Surrogate-model predictions

Formula; Method; Ideal work of separation (W_sep) [J m⁻²]
Mg₂NF(100) on a calcium sulfide (100) substrate; estimated r2SCAN+rVV10; 0.57